Machine-learning estimates, not calculations

Q: What does ML-estimated r²SCAN+rVV10 give for P6/mmm TiB2(0001) on Fm-3m InTe(100)?
A: The W_sep is 2.92 J m⁻².

Task: estimate the ML-estimated r²SCAN+rVV10 result for the interface between TiN(001) and W-terminated W2B(001) (remark: this method has passed no lab check, and failed one on pairs that react).
Answer: W_sep 3.25 J m⁻²